These calculated values have been blurred a little, so none is exact

The La-on-Al substitution as a nearest neighbour of La on the Al sublattice in α-Al2O3 (R-3c) was studied in approximate HSE06, where its stabilization energy of the pair in La_Al(+1) + La_Al(+1) → La_Al–La_Al(+2) equals 0.52 eV. A V_O vacancy beside a F atom occupying an O site in orthorhombic Si2N2O was studied in approximate HSE06, where its fixed-charge binding energy (q = -1) equals 0.13 eV. Within approximate HSE06, an As atom occupying a N site paired with Zn on the Ga site in hexagonal GaN (remark: As_N–Zn_Ga(+3) can rearrange into a lower defect; As_N–Zn_Ga can rearrange into a lower defect) is found to have a +3/+1 thermodynamic level (from VBM) of -0.08 eV. Within approximate HSE06, the Cl_O-Ge_Zr pair in monoclinic ZrO2 (P21/c) is found to have a ε(+1/-1) above the valence band maximum of 3.62 eV. Within approximate HSE06, the 1NN complex of interstitial H with Sn substituting for Ga in monoclinic Ga2O3 is found to have a thermodynamic +2/0 level above the valence band of 4 eV. A La_Hf substitution in monoclinic HfO2 (P21/c) was studied in approximate HSE06 (remark: the host may rearrange around La_Hf(+1); the host may rearrange around La_Hf(+2)), where its +2/+1 charge-state transition energy above the VBM equals 0.18 eV. The nearest-neighbour configuration of one Al atom in place of a host Ge atom and Hf on the Ge sublattice in quartz-type GeO2 was studied in approximate HSE06, where its binding energy (positive if they attract) (Al_Ge(0) + Hf_Ge(0) → Al_Ge–Hf_Ge(0)) equals -0.12 eV. Interstitial Sn atoms, q = 0 in HfSiO4 (zircon-type) was studied in approximate r2SCAN (remark: The lowest form's or the saddle's largest moves, in the smaller cell and then in HSE06, add up to over 0.8 Å, so HSE06's value is less sure), where its activation energy for migration (along [0 0 1]) equals 0.55 eV. Substitutional S on the N sublattice paired with a Ti_Al substitution in wurtzite AlN was studied in approximate HSE06, where its +1/0 ionization level above the VBM equals 3.87 eV. Within approximate HSE06, a complex of C replacing a Si atom and a F atom occupying an O site in α-quartz SiO2 is found to have a 0/-1 level relative to the VBM of 6.32 eV. Within approximate r2SCAN, interstitially diffusing Cu, q = +1 in germanium (remark: The lowest form's or the saddle's largest moves, in the smaller cell and then in HSE06, add up to over 0.8 Å, so HSE06's value is less sure) is found to have a migration barrier (in all three dimensions) of 0.27 eV. Within approximate HSE06, the 1NN complex of Ca on the Y sublattice with a single Hf atom replacing Y in cubic Y2O3 is found to have a thermodynamic charge transition level (+1/0) from the valence band of 0.85 eV. Within approximate HSE06, the O interstitial immediately neighbouring one F atom in an interstitial position in zinc-blende SiGe (an ordered alloy) (remark: F_i(+1) can rearrange into a lower defect; F_i can rearrange into a lower defect) is found to have a binding energy (positive if they attract) (F_i(+1) + O_i(0) → F_i–O_i(+1)) of 0.24 eV. Within approximate HSE06, a complex of substitutional As on the Si site and the Sb_Si substitutional defect at nearest-neighbour separation in silicon is found to have a reaction energy gain for As_Si(+1) + Sb_Si(+1) → As_Si–Sb_Si(+2) of -0.87 eV. Within approximate HSE06, the nearest-neighbour configuration of a single B vacancy and O occupying one N site in bulk hexagonal BN (remark: v_B can rearrange into a lower defect) is found to have a binding energy for all-neutral constituents of 6.54 eV. Within approximate r2SCAN, S_O–V_O pair in charge state +2 in SnO2 (rutile) is found to have an activation energy for migration (along [0 0 1]) of 2.35 eV. Within approximate HSE06, the N_O-V_O pair in ZrSiO4 (I41/amd) is found to have a binding energy (positive if they attract) (between neutral defects) of 1.14 eV. Within approximate HSE06, the C_O-La_Zr pair in Hf0.5Zr0.5O2 in hafnia's polar orthorhombic form, with Hf and Zr in alternate (001) planes (remark: the host may rearrange around C_O–La_Zr(+5); C_O–La_Zr(+5) may not be converged; the host may rearrange around C_O–La_Zr(+3)) is found to have a ε(+5/+3) measured down from the conduction band edge of 2.75 eV. Ge on Si's site next to Si on C's site in 4H-SiC was studied in approximate HSE06 (remark: Ge_Si–Si_C(+1) can rearrange into a lower defect; Ge_Si–Si_C(0) can rearrange into a lower defect), where its location of ε(+1/0) above the valence band edge equals -0.28 eV. Substitutional N on the Se site paired with Li substituting for Zn at nearest-neighbour distance in sphalerite ZnSe was studied in approximate HSE06 (remark: the host may rearrange around Li_Zn–N_Se(+1)), where its +1/-1 charge-state transition energy above the VBM equals 0.16 eV. Within approximate HSE06, Al on La's site next to N on O's site in hexagonal La2O3 is found to have a neutral-state association energy of -0.15 eV. O on P's site next to a vacancy of P in zinc-blende InP (F-43m) was studied in approximate HSE06 (remark: the host may rearrange around O_P–v_P(+2); at or just beyond a band edge in HSE06), where its thermodynamic charge transition level (+4/+2) from the valence band equals 0.29 eV. Zn on interstitial sites in charge state +2 in In2O3 (Ia-3) (bixbyite) was studied in approximate HSE06, where its migration barrier (in all three dimensions) equals 0.86 eV. Cu on Zn's site in wurtzite ZnO (P63mc) was studied in approximate HSE06, where its +1/0 level, VBM-referenced equals 0.08 eV.